Machine-learning estimates, not calculations

Task: estimate the estimated r2SCAN meta-GGA result for diffusion of calcium-site niobium via calcium vacancies in cubic calcium fluoride (Fm-3m, cubic) (fluorite-type, 1+ charge state).
Answer: migration barrier 3.08 eV

Q: What does ML-predicted HSE06 hybrid DFT give for the complex formed by a silicon-on-oxygen substitution and cobalt in an interstitial position in beta-gallium oxide?
A: The pairing energy for Si_O^4+ + Co_i^2+ → (Si_O–Co_i)^6+ (> 0 is attractive) is -1.99 eV.

Task: estimate the surrogate HSE06 hybrid DFT result for the complex formed by a carbon-on-nitrogen substitution and an iron-on-boron substitution in cubic boron nitride (F-43m, cubic).
Answer: pairing energy for C_N^- + Fe_B^- → (C_N–Fe_B)^2- (> 0 is attractive) -1.09 eV

Q: What does surrogate HSE06 hybrid DFT give for Na on Hf's site next to Y on Hf's site in monoclinic HfO2 (P21/c) (remark: shallow levels aren't counted)?
A: The E_CBM - E(0/−) is 4.8 eV.

Task: estimate the ML-predicted HSE06 hybrid DFT result for the complex formed by a tungsten-on-hafnium substitution and carbon in an interstitial position in monoclinic ordered Hf0.5Zr0.5O2 (Pc, monoclinic) (alloy with ordered site occupancy) (remark: shallow levels aren't counted).
Answer: E(2+/+) - E_VBM 3.06 eV

Task: estimate the ML-predicted HSE06 hybrid DFT result for the complex formed by a nickel-on-yttrium substitution and lithium in an interstitial position in bixbyite yttrium oxide.
Answer: pairing energy for Ni_Y^2- + Li_i^+ → (Ni_Y–Li_i)^- (> 0 is attractive) 1.24 eV

Q: What does ML-estimated HSE06 hybrid DFT give for the complex formed by nitrogen at a substitutional site and the silicon self-interstitial in silicon (remark: shallow levels aren't counted)?
A: The E(+/−) - E_VBM is 0.66 eV.

Q: What does surrogate r2SCAN meta-GGA give for Lu_i migration in monoclinic alumina (C2/m, monoclinic) (θ-phase, 3+ charge state)?
A: The migration barrier is 1.61 eV.